SrTi4Zn3S4O24 (Pmn21), neutral Ti vacancy, Ti-rich
functional: ML-r²SCAN+rVV10
variation of the total magnetic moment: 1.34 Bohr magnetons

Ni2Ga3Si (Fd-3m), neutral Si vacancy, Si-rich
functional: ML-r2SCAN
variation of the total magnetic moment: 0.00 Bohr magnetons

Co3Be (P6_3/mmc), neutral Be vacancy (V_Be), in the beryllium-rich limit
functional: ML-r2SCAN
variation of the total magnetic moment: 1.84 Bohr magnetons

Sr5SeS5 (C2/m), neutral Sr vacancy, Sr-rich
functional: ML-r2SCAN
variation of the total magnetic moment: 0.03 Bohr magnetons

Ta3Ti4 (Immm), neutral Ta vacancy (V_Ta), in the tantalum-rich limit
functional: ML-r2SCAN
variation of the total magnetic moment: 0.05 Bohr magnetons

ordered Sb2Se2.625Te0.375 (P-1), neutral Te vacancy (V_Te), in the tellurium-rich limit
functional: ML-r²SCAN+rVV10
variation of the total magnetic moment: 0.00 Bohr magnetons

VNi7 (P4/mmm), neutral Ni vacancy, Ni-rich
functional: ML-r2SCAN
variation of the total magnetic moment: -0.36 Bohr magnetons

Sr3MoO6 (R-3), neutral O vacancy, O-rich
functional: ML-r2SCAN
variation of the total magnetic moment: 1.92 Bohr magnetons

Ta2Cr2Ir3 (C2/m), neutral Ta vacancy (V_Ta), in the tantalum-rich limit
functional: ML-r2SCAN
variation of the total magnetic moment: 0.58 Bohr magnetons

ZrCoPtGa (F-43m), neutral Pt vacancy, Pt-rich
functional: ML-r2SCAN
variation of the total magnetic moment: -0.10 Bohr magnetons

KAg2SbS4 (I222), neutral K vacancy, K-rich
functional: ML-r2SCAN
variation of the total magnetic moment: 0.07 Bohr magnetons

TiGeO4 (I4_1/a), neutral Ti vacancy (V_Ti), in the titanium-rich limit
functional: ML-r2SCAN
variation of the total magnetic moment: 0.17 Bohr magnetons

SrRuSi3 (I4mm), neutral Si vacancy (V_Si), in the silicon-rich limit
functional: ML-r2SCAN
variation of the total magnetic moment: 0.00 Bohr magnetons

Sr3AlP3 (Cmce), neutral P vacancy, P-rich
functional: ML-r²SCAN+rVV10
variation of the total magnetic moment: 0.98 Bohr magnetons

CaAl2B (P6_222), neutral Al vacancy (V_Al), in the aluminum-rich limit
functional: ML-r2SCAN
variation of the total magnetic moment: 0.00 Bohr magnetons

Sc2Rh5GaB2 (P4/mbm), neutral Ga vacancy, Ga-rich
functional: ML-r2SCAN
variation of the total magnetic moment: 0.00 Bohr magnetons

Ta9Te2 (I41/amd), neutral Te vacancy, Te-rich
functional: ML-r2SCAN
variation of the total magnetic moment: -0.01 Bohr magnetons

BaTe (Fm-3m), neutral Te vacancy (V_Te), in the tellurium-rich limit
functional: ML-r²SCAN+rVV10
variation of the total magnetic moment: -0.01 Bohr magnetons

Ta2MoO3 (Pnc2), neutral Ta vacancy (V_Ta), in the tantalum-rich limit
functional: ML-r2SCAN
variation of the total magnetic moment: 0.01 Bohr magnetons

InSbS (P2_13), neutral S vacancy (V_S), in the sulfur-rich limit
functional: ML-r2SCAN
variation of the total magnetic moment: 0.00 Bohr magnetons

CeWO4Br (Pc), neutral Ce vacancy, Ce-rich
functional: ML-r2SCAN
variation of the total magnetic moment: -2.33 Bohr magnetons

Pt2Ga2O7 (P2/m), neutral Ga vacancy (V_Ga), in the gallium-rich limit
functional: ML-r2SCAN
variation of the total magnetic moment: 1.64 Bohr magnetons

CeCoGe3 (I4mm), neutral Ge vacancy, Ge-rich
functional: ML-r2SCAN
variation of the total magnetic moment: 0.01 Bohr magnetons

Fe3Si (Pm-3n), neutral Fe vacancy (V_Fe), in the iron-rich limit
functional: ML-r2SCAN
variation of the total magnetic moment: -2.30 Bohr magnetons